Estimates for ideal, clean interfaces

In(001) on TiO2(101) [P4_2/mnm]; surrogate r²SCAN+rVV10 (remark: this method failed a lab check: work of separation); ideal work of separation 0.59 J/m²